None of the values below was calculated or measured; each is a machine-learned estimate of what the named method would yield. Some random noise has been added.

The entry for the vacancy-centred Al3PV cluster in diamond cubic Si (Fd-3m) records the ML-HSE06 cluster binding energy (isolated neutral vacancy and dopants minus the neutral cluster) as about 5.23 eV.
For a system consisting of CuAl2-structured Ni2B(101) coated with CuZn(110), with 2/3 ML of H at the boundary (remark: this method has passed no lab check, and failed one on pairs that react), the ML-r2SCAN+rVV10 work of separation is 2.2 J/m^2.
Applied to HfSi on SiGe(001) with As on the Si sublattice at the interface (remark: an idealized interface), ML-r²SCAN gives the segregation energy (negative when the best interface site is more stable than a site inside the semiconductor) as about -1.08 eV.
We consider Au(111) deposited over 1.3e15 atoms/cm² of O on orthorhombic perovskite-structured LaGaO3(010) (remark: not checked against measurements), for which the ML-r²SCAN work of adhesion (energy per area to part the interface into relaxed surfaces, leaving the impurity where the energy is lower) is about 0.47 J/m^2.
The value we adopt for the ML-r²SCAN work of separation (relaxed, with the impurity staying on whichever surface gives the lower energy) of an interface holding S at an areal density of 4.3 nm^-2 between Cu(111) and rhombohedral MoB2-structured MoB2(10-14) (remark: not checked against measurements) is 1.16 J/m^2.
The binding energy E_b (neutral defects, isolated defects minus complex) that ML-HSE06 assigns to the complex formed by substitutional iron and substitutional tellurium in Ge is 2.28 eV.
The table lists the ML-r²SCAN segregation energy (energy change on moving the dopant from inside the semiconductor to its most stable interface site) for an interstitial H atom at an interface site in the Lu0.8Ti0.2O1.6/Si(001) stack (remark: an idealized interface; a learned potential made the glass) as -0.72 eV.
The ML-r2SCAN+rVV10 result for the relaxed work of adhesion of Mo(110) in contact with HfO2(001) (tetragonal zirconia type) across an interface containing an amount of H equivalent to 0.78 ML (remark: this method failed a lab check: a work of adhesion's change between two substrates) is 1.0 J/m^2.
[ML-r²SCAN] The best-site segregation energy for the Sn-on-Si substitution where Ir meets Si(110) (remark: an idealized interface) is -0.4 eV.
In the case of vanadium on C's site next to interstitial Nb in C (Fd-3m), the binding energy (positive if they attract) (between neutral defects) from ML-HSE06 is about 4.4 eV.
Going by ML-r2SCAN+rVV10, the work of separation for In(101) on zircon-structured HfSiO4(101) with S at 0.25 monolayer coverage between them (remark: this method failed a lab check: a work of adhesion's change between two substrates) should be 1.1 J/m^2.
Property: pair binding energy (> 0 is attractive) for neutral defects; system: the Ni–vacancy complex (Niᵢ–V_N) in sinoite (Si₂N₂O); ML-HSE06 value: 5.0 eV.
For the relaxed work of adhesion of the Au(111)-on-K-terminated cubic perovskite-structured KMgF3(001) interface carrying 1/2 ML of B (remark: not checked against measurements), ML-r²SCAN yields 0.1 J/m^2.
